# Properties predicted by machine learning for real and hypothetical materials

Calculations on β-Al₁.₂₅In₀.₅Ga₀.₂₅O₃/β-AlIn₀.₅Ga₀.₅O₃ on β-Ga₂O₃(001) with an ML model of a dielectric-dependent hybrid+SOC (remark: this method failed a lab check) yield a conduction band lineup (β-AlIn₀.₅Ga₀.₅O₃ measured from β-Al₁.₂₅In₀.₅Ga₀.₂₅O₃) of -0.31 eV.
Calculations on the (103) surface of BaY2MnS5 [I4/mcm] (from the bulk band edges) with ML-r²SCAN yield an ionization energy of 5.14 eV.
With ML-r²SCAN, we obtain for tetragonal BaFeZnAu₂ [P4/mmm] a heat of formation of -0.29 eV per atom.
With ML-r²SCAN, we obtain for triclinic Ag₂CdCr₂O₈·2H₂O [P1̄] (at T = 300 K) an isotopically pure lattice thermal conductivity of 1.14 W/(m K).
Calculations on orthorhombic Cu₄Se₃S [Pmn2₁] with ML-r²SCAN yield an unscreened plasma frequency of 3.67 eV.
Calculations on a film of PtY on a-ZrO₂ with ML-r²SCAN (remark: a learned potential made the glass) yield an unrelaxed interfacial separation energy per unit area of 3.14 J m⁻².
With ML-r²SCAN, we obtain for monoclinic Cs₃Pb₂(CO₃)₃I [C2/m] (remark: without LO-TO splitting) a maximum zone-center phonon frequency (no LO-TO splitting) of 1531 cm⁻¹.
Calculations on rhombohedral CoNi₆N [R3̄] with ML-r²SCAN yield a heat of formation of 0.07 eV per atom.
Calculations on KTa0.25Nb0.75O3/BiInO3 on SrHf0.25Sn0.75O3(001) with an ML model of a dielectric-dependent hybrid+SOC (remark: this method failed a lab check) yield a valence band lineup (KTa₀.₂₅Nb₀.₇₅O₃ measured from BiInO₃) of -0.56 eV.
Calculations on C5H6KClO3 [P21] with ML-r²SCAN+rVV10 yield a hole mass of 10.4 m_0.
With ML-r²SCAN+D3, we obtain for a-As–Sb–Se (49 at.% As, 13 at.% Sb and 38 at.% Se) (remark: a learned potential made the glass) an energy of formation (E_form) of 0.01 eV per atom.
Calculations on orthorhombic Ba₂GaAs₂Cl [Ibam] with ML-HSE06+D3 yield a heat of formation of -1.53 eV per atom.
With ML-r²SCAN, we obtain for CaSnWO6 [P-31c] a bulk modulus K of 107 GPa.
Calculations on the (001) surface of Y2RhAl2 [C2/m] with ML-r²SCAN yield a surface formation energy of 1.23 J m⁻².
With ML-HSE06+SOC, we obtain for Hg₀.₃₁₂₅Mg₀.₆₈₇₅Te/AlSb on Zn₀.₁₈₇₅Mg₀.₈₁₂₅Te(001) (remark: this method failed a lab check) a conduction band lineup (AlSb measured from Hg₀.₃₁₂₅Mg₀.₆₈₇₅Te) of 0.37 eV.
With ML-r²SCAN+rVV10, we obtain for Pt(111) bonded to Y-ended aluminium diboride-type YB₂(112̄1) (remark: this method failed a lab check) an interfacial work of separation of 4.00 J m⁻².
Calculations on the (021) surface of La2NCl3 [Ibam] with ML-r²SCAN yield a H adsorption energy (r2SCAN) of 1.12 eV.
With ML-DD-RSH-CAM, we obtain for Li on Ca's site in CaSn(BO3)2 [R-3] (remark: further charges may be stable) a (+/0) level relative to the valence band maximum of 1.18 eV.
Calculations on amorphous Ta45Al29Ti26 oxide with ML-r²SCAN+rVV10 (remark: a learned potential made the glass) yield a dens. of 5.81 g/cm³.
With an ML model of a dielectric-dependent hybrid+SOC, we obtain for LaYO₃/LaScO₃ on Sr₀.₅Pb₀.₅TiO₃(001) (remark: this method failed a lab check) a valence band lineup (LaYO₃ measured from LaScO₃) of -0.06 eV.
With ML-HSE06, we obtain for a substitutional Sr impurity at the Ag site (Sr_Ag) in tetragonal AgCd₂AlTe₄ [I4̄2m] (remark: further charges may be stable) a (+/0) level relative to the valence band maximum of 1.83 eV.
Calculations on KNaMg2Sb2 [P4mm] with ML-r²SCAN+rVV10 yield a predicted band gap of 1.45 eV.
Calculations on P on the Cd site (P_Cd) in triclinic Cd₇Si₇As₉P₅ [P1̄] with ML-HSE06 (remark: further charges may be stable) yield a (+/0) level relative to the valence band maximum of 0.80 eV.
With ML-r²SCAN, we obtain for NaIn5Te8 [P-42m] a clamped-ion dielectric permittivity ε(∞) of 8.0.